Compound, Method, Remark, Result
Mg in Al at 900 K, ML-r2SCAN meta-GGA, -, grain-boundary segregation free energy ΔG_seg -0.31 eV
junction between In0.125Al0.375Ga0.5As0.625P0.375 and In0.3125Ga0.6875As0.6875P0.3125 on GaAs(001), ML-HSE06 with spin–orbit coupling, this method failed a lab check, CBO (second layer relative to the first layer) -0.42 eV